Q: What does ML-r2SCAN+rVV10 shifted to the HSE06 gap give for TlHCl2 [C2/c]?
A: The ideal solar cell efficiency η (thickness L = 0.5 μm, direct absorption) is 0.0 %.

Q: What does ML-r2SCAN+U shifted to the HSE06 gap give for Li4PtPdO6 [C2]?
A: The ideal solar cell efficiency η (thickness L = 0.5 μm, direct absorption) is 2.4 %.

Q: What does ML-r2SCAN+rVV10 shifted to the HSE06 gap give for ordered Cd0.5Hg0.5I [R3m, rhombohedral]?
A: The ideal solar cell efficiency η (thickness L = 0.5 μm, direct absorption) is 7.3 %.

Task: estimate the ML-r2SCAN shifted to the HSE06 gap result for La(IO3)3 [P6_3, hexagonal].
Answer: ideal solar cell efficiency η (thickness L = 0.5 μm, direct absorption) 0.0 %

Task: estimate the ML-r2SCAN shifted to the HSE06 gap result for BaHf2WO8 [Cmmm, orthorhombic].
Answer: ideal solar cell efficiency η (thickness L = 0.5 μm, direct absorption) 0.0 %

Q: What does ML-r2SCAN shifted to the HSE06 gap give for La4Ti3O12 [P-1, triclinic]?
A: The ideal solar cell efficiency η (thickness L = 0.5 μm, direct absorption) is 0.1 %.

Q: What does ML-r2SCAN shifted to the HSE06 gap give for SbSnF5 [Cc]?
A: The ideal solar cell efficiency η (thickness L = 0.5 μm, direct absorption) is 0.0 %.

Task: estimate the ML-r2SCAN shifted to the HSE06 gap result for Zn2I5Cl [C2/c].
Answer: ideal solar cell efficiency η (thickness L = 0.5 μm, direct absorption) 5.8 %

Q: What does ML-r2SCAN+rVV10 shifted to the HSE06 gap give for AlF2Cl [Amm2, orthorhombic]?
A: The ideal solar cell efficiency η (thickness L = 0.5 μm, direct absorption) is 0.1 %.

Q: What does ML-r2SCAN+U shifted to the HSE06 gap give for CdIn2GeO6 [P1, triclinic]?
A: The ideal solar cell efficiency η (thickness L = 0.5 μm, direct absorption) is 2.8 %.

Q: What does ML-r2SCAN shifted to the HSE06 gap give for LiTaIrAl [F-43m, cubic]?
A: The ideal solar cell efficiency η (thickness L = 0.5 μm, direct absorption) is 12.0 %.

Q: What does ML-r2SCAN shifted to the HSE06 gap give for Cs2PtU3O12 [R-3m, rhombohedral]?
A: The ideal solar cell efficiency η (thickness L = 0.5 μm, direct absorption) is 2.9 %.

Task: estimate the ML-r2SCAN shifted to the HSE06 gap result for LuSc3O6 [I212121].
Answer: ideal solar cell efficiency η (thickness L = 0.5 μm, direct absorption) 0.0 %

Task: estimate the ML-r2SCAN shifted to the HSE06 gap result for Be2ZrGeN4 [I-42m, tetragonal].
Answer: ideal solar cell efficiency η (thickness L = 0.5 μm, direct absorption) 0.1 %

Task: estimate the ML-r2SCAN+rVV10 shifted to the HSE06 gap result for C13H14ClAs5 [P-1, triclinic].
Answer: ideal solar cell efficiency η (thickness L = 0.5 μm, direct absorption) 1.2 %

Q: What does ML-r2SCAN shifted to the HSE06 gap give for Sr6NbO8 [Fm-3m]?
A: The ideal solar cell efficiency η (thickness L = 0.5 μm, direct absorption) is 15.4 %.

Q: What does ML-r2SCAN shifted to the HSE06 gap give for Ho3NTe3 [C2/c, monoclinic]?
A: The ideal solar cell efficiency η (thickness L = 0.5 μm, direct absorption) is 18.8 %.

Task: estimate the ML-r2SCAN+rVV10 shifted to the HSE06 gap result for Ba10Te8SeS [Immm, orthorhombic].
Answer: ideal solar cell efficiency η (thickness L = 0.5 μm, direct absorption) 7.7 %

Task: estimate the ML-r2SCAN shifted to the HSE06 gap result for InCrTeO6 [P321, trigonal].
Answer: ideal solar cell efficiency η (thickness L = 0.5 μm, direct absorption) 0.4 %

Task: estimate the ML-r2SCAN+rVV10 shifted to the HSE06 gap result for C17H12ClN3O5 [P-1, triclinic].
Answer: ideal solar cell efficiency η (thickness L = 0.5 μm, direct absorption) 2.1 %

Task: estimate the ML-r2SCAN shifted to the HSE06 gap result for K2BaGd2O5 [R3m, rhombohedral].
Answer: ideal solar cell efficiency η (thickness L = 0.5 μm, direct absorption) 0.0 %

Task: estimate the ML-r2SCAN+rVV10 shifted to the HSE06 gap result for BaCaPF [R3m, rhombohedral].
Answer: ideal solar cell efficiency η (thickness L = 0.5 μm, direct absorption) 16.2 %

Task: estimate the ML-r2SCAN+rVV10 shifted to the HSE06 gap result for KCl [Pm-3m, cubic].
Answer: ideal solar cell efficiency η (thickness L = 0.5 μm, direct absorption) 0.0 %

Q: What does ML-r2SCAN+rVV10 shifted to the HSE06 gap give for Rb2SnAs2 [Ibam, orthorhombic]?
A: The ideal solar cell efficiency η (thickness L = 0.5 μm, direct absorption) is 20.5 %.